The numbers that follow are not calculations or measurements: all are machine-learned estimates of what the specified method would give. Some random noise has been added.

Within estimated r2SCAN+rVV10, the relaxed work of separation (cost per unit area of detaching the film, with the impurity on the more favourable face) for the interface between Mo(110) and Sr-ended orthorhombic perovskite-type SrHfO3(101) containing 4.5e14 B atoms per square centimetre (remark: this method failed a lab check: a work of adhesion's change between two substrates) comes to 1.97 J/m².
Checked the estimated r2SCAN+rVV10 relaxed separation work for a film of K(110) on Ni2Si(100) (Co2Si structure) with a sheet density of 7.7e14 Cl atoms per cm² at the interface (remark: this method has passed no lab check, and failed one on pairs that react) and got about 0.9 J/m2.
The relaxed separation energy per unit area for the Pd(001)/rutile-type SnO2(101) boundary decorated with Cl at a dose of 1.0e15 cm^-2 (remark: not checked against measurements), according to estimated r2SCAN, is about 0.1 J/m2.
For Pd(001) in contact with CdF2(111) (fluorite structure) across an interface containing an amount of H equivalent to 0.67 ML (remark: this method failed a lab check: a work of adhesion's change between two substrates), the impurity-modified work of separation at the estimated r2SCAN+rVV10 level of theory is about 0.9 J/m².
The film-substrate work of separation (including relaxation, with the impurity remaining on the surface where it is more stable) obtained with estimated r2SCAN+rVV10 for Ta(110) on NaCl(001) (rock salt structure) with S at 0.40 monolayer coverage between them (remark: this method failed a lab check: a work of adhesion's change between two substrates) is about 0.3 J/m2.
Property: interfacial work of separation; system: TiN(001) in contact with fluorite-type ThO2(110) across an interface containing 1/2 ML of O (remark: this method failed a lab check: a work of adhesion's change between two substrates); estimated r2SCAN+rVV10 value: 0.3 J/m2.
Q: What is the estimated r2SCAN+rVV10 interfacial work of separation (both surfaces relaxed, impurity retained by the one that binds it more strongly) for the interface between Mo(110) and W2C(111) (ζ-Fe2N structure) containing 10.2 atoms/nm² of S (remark: this method has passed no lab check, and failed one on pairs that react)? A: about 1.88 J/m².
For reference, the estimated r2SCAN relaxed work of adhesion for an overlayer of Pd(111) on ZrO2(210) (polar orthorhombic hafnia structure) with H at a coverage of 1/4 ML at the buried interface (remark: not checked against measurements) is 0.9 J/m2.
The table lists the estimated r2SCAN+rVV10 interfacial work of separation for the Mo(110)/Mo2N(001) (anti-anatase structure) stack with 10.2 C atoms per square nanometre between the layers (remark: this method has passed no lab check, and failed one on pairs that react) as 3.1 J/m2.
The impurity-modified work of separation obtained with estimated r2SCAN for the Ag(111)/TiSi-ended Mn5Si3-type Ti5Si3(10-11) interface after the addition of B at a dose of 2.5e14 cm^-2 (remark: not checked against measurements) is about 1.8 J/m².
The short answer is that the estimated r2SCAN interfacial work of separation (both surfaces relaxed, impurity retained by the one that binds it more strongly) for the Sn(100)/β-YF3-type YF3(010) stack with 9.9e14 H atoms per square centimetre between the layers (remark: not checked against measurements) is 0.07 J/m².
For the Ni(111)/delafossite-type PtCoO2(01-12) interface with 1.3e15 H atoms per square centimetre (remark: not checked against measurements), the estimated r2SCAN relaxed separation work (lower of the values for leaving the impurity on the film or on the substrate) is 1.00 J/m2.
Density functional theory with estimated r2SCAN+rVV10 puts the relaxed separation work (lower of the values for leaving the impurity on the film or on the substrate) for Ag(111) on Zr-ended orthorhombic perovskite-type CaZrO3(010) with 12.5 atoms of C per square nanometre trapped beneath the film (remark: this method failed a lab check: a work of adhesion's change between two substrates) at 0.5 J/m2.
Estimated r2SCAN film-substrate work of separation (including relaxation, with the impurity remaining on the surface where it is more stable) for the Ta(110)/BaO-ended BaTiO3(001) (cubic perovskite structure) junction incorporating O at an areal density of 7.4 nm^-2 (remark: not checked against measurements): 0.53 J/m2.
Using estimated r2SCAN, we find that the film-substrate work of separation (including relaxation, with the impurity remaining on the surface where it is more stable) for Rh(001) on δ-MoN-type MoN(10-11) with 2.3 atoms of F per square nanometre where the two meet (remark: not checked against measurements) is about 2.0 J/m2.
This section concerns a film of Nb(110) on Si-ended La2SiO5(010) (X1 oxyorthosilicate structure) with 0.44 ML of Cl at the interface (remark: not checked against measurements), whose relaxed work of adhesion in estimated r2SCAN is 0.1 J/m².
For the relaxed work of separation (cost per unit area of detaching the film, with the impurity on the more favourable face) of In(101) on rock salt-type SrO(001) with 0.31 ML of Cl between them (remark: not checked against measurements), estimated r2SCAN yields 0.5 J/m².
